According to ML-r2SCAN with HSE06 band edges, Fe3Si on CdTe(001) (remark: this method failed a lab check) has an electron injection barrier of 0.46 eV.
According to ML-r2SCAN, monoclinic MgAg(CrO4)(OH) (space group P2_1/m) has a me* of 4.7 m0.
According to ML-r2SCAN+rVV10, tetragonal lanthanum yttrium manganese telluride (La3Y3MnTe8) (space group I4mm) has a ħω_p of 2.61 eV.
According to ML-r2SCAN+U and HSE06, Sr2CoGaO5 (space group Cmc21) has an optical dielectric constant of 3.96.
At the ML-r2SCAN+rVV10 level, monoclinic potassium sodium scandium bromide (K2NaScBr6) (space group P2_1/c) shows a hole effective mass mh* of 7.1 m0.
According to ML-r2SCAN, ErInO3 (space group Ibca) has an optical dielectric constant of 4.01.
According to ML-r2SCAN+rVV10, the (20-1) face of monoclinic barium magnesium phosphide (Ba2Mg2P3) (space group C2/m) has an ionisation energy of 2.33 eV.
At the ML-r2SCAN+U level, the (11-1) face of monoclinic barium silver nickel fluoride (BaAg2NiF6) (space group P2_1/c) (from the bulk band edges) shows an ionisation energy of 5.91 eV.